Estimates from a network trained on simulations for known or invented materials (not simulated directly):

ML-DFT-r2SCAN gives a (010) slab of TlGaOCl$_2$ (space group Pbcm) a VBM depth below vacuum of 6.9 eV.

ML-DFT-r2SCAN gives a (110) slab of CaS$_2$O$_5$ (space group P4$_2$/nbc) a VBM depth below vacuum of 6.6 eV.

ML-DFT-r2SCAN gives the (010) face of KBiP4O12 (space group Cc, no. 9) a VBM depth below vacuum of 7.9 eV.

ML-DFT-r2SCAN predicts that the (010) surface of FeP3 (space group P-1) has a VBM depth below vacuum of 5.2 eV.

ML-DFT-r2SCAN gives a (100) slab of CdSnO$_2$(OH)$_2$ (space group C2/m) a VBM depth below vacuum of 6.1 eV.

ML-DFT-r2SCAN predicts that a (001) slab of TlGa$_5$(OH)$_6$I$_{12}$ (space group P$\bar{1}$) has a VBM depth below vacuum of 6.3 eV.

ML-r²SCAN+rVV10 predicts that a (10$\bar{1}$4) slab of KAcSe$_2$ (space group R$\bar{3}$m) has a VBM depth below vacuum of 4.8 eV.

ML-r²SCAN+U gives a (201) slab of LiVSi$_2$O$_6$ pyroxene a VBM depth below vacuum of 5.1 eV.

ML-r²SCAN+rVV10 gives a (010) slab of Ir$_2$Te$_3$Se$_3$ (space group Fdd2) a VBM depth below vacuum of 5.0 eV.

ML-DFT-r2SCAN gives a (100) slab of CuPTeS (space group Pna2$_1$) a VBM depth below vacuum of 4.9 eV.

ML-DFT-r2SCAN predicts that a (010) slab of Y$_2$Ag$_2$Te$_3$S (space group Cm) has a VBM depth below vacuum of 5.2 eV.

ML-DFT-PBEsol predicts that a (01$\bar{1}$2) slab of SrBi$_2$Te$_4$ (space group R$\bar{3}$m) has a VBM depth below vacuum of 4.9 eV.

ML-r²SCAN+U predicts that a (100) slab of YNi$_2$BN$_2$O$_{10}$ (space group P2$_1$/m) has a VBM depth below vacuum of 7.3 eV.

ML-r²SCAN+D4 gives a (041) slab of Cd$_4$Bi$_8$Se$_8$S$_7$O (space group C2) a VBM depth below vacuum of 5.4 eV.

ML-DFT-r2SCAN gives the (101) surface of Ca5Ti2N6 (space group C2/c) a VBM depth below vacuum of 2.9 eV.

ML-DFT-r2SCAN predicts that a (010) slab of RbNbB$_2$O$_6$ (space group Pmn2$_1$) has a VBM depth below vacuum of 6.3 eV.

ML-DFT-r2SCAN predicts that a (001) slab of Ca$_4$AuSb$_3$ (space group C2/m) has a VBM depth below vacuum of 3.6 eV.

ML-r²SCAN+rVV10 gives a (111) slab of calcium orthotellurate (space group Ia$\bar{3}$) a VBM depth below vacuum of 5.4 eV.

ML-DFT-r2SCAN gives a (130) slab of lanthanum indate (space group Imma) a VBM depth below vacuum of 5.8 eV.

ML-r²SCAN+rVV10 predicts that a (101) slab of K$_4$Na$_6$Ag$_5$P$_5$ (space group P4/mmm) has a VBM depth below vacuum of 2.7 eV.

ML-r²SCAN+rVV10 predicts that a (2$\bar{1}$0) slab of LiCaAl$_3$N$_4$ (space group P$\bar{1}$) has a VBM depth below vacuum of 3.9 eV.

ML-r²SCAN+rVV10 gives the (211) surface of MgGeAsP (space group I212121) a VBM depth below vacuum of 5.4 eV.

ML-DFT-r2SCAN gives a (201) slab of Li$_2$CaBr$_4$ (space group Cmmm) a VBM depth below vacuum of 7.0 eV.

ML-r²SCAN+U gives a (111) slab of YWO$_4$ (space group Cmmm) a VBM depth below vacuum of 4.8 eV.

ML-r²SCAN+U gives a (20$\bar{1}$) slab of Ni(BiF$_4$)F (space group C2/c) a VBM depth below vacuum of 7.7 eV.

ML-r²SCAN+rVV10 gives the (102) surface of Ga3AlSb4 (space group I-42m) a VBM depth below vacuum of 4.8 eV.

ML-DFT-r2SCAN predicts that the (100) surface of TaO(VO4) (space group Pnma) has a VBM depth below vacuum of 8.6 eV.

ML-DFT-r2SCAN predicts that a (01$\bar{1}$2) slab of strontium magnesium tantalate (space group P$\bar{3}$m1) has a VBM depth below vacuum of 5.8 eV.

ML-DFT-r2SCAN gives a (11$\bar{2}$0) slab of Ac$_3$Ga$_5$GeO$_{14}$ (space group P321) a VBM depth below vacuum of 6.0 eV.

ML-DFT-r2SCAN gives a (01$\bar{1}$1) slab of BaAl$_2$C$_2$ (space group P$\bar{3}$m1) a VBM depth below vacuum of 2.4 eV.

ML-DFT-r2SCAN predicts that a (100) slab of calcium hydroxide (space group Pnma) has a VBM depth below vacuum of 5.4 eV.

ML-r²SCAN+rVV10 predicts that a (100) slab of Fe$_2$SiS$_3$ (space group Cmc2$_1$) has a VBM depth below vacuum of 5.2 eV.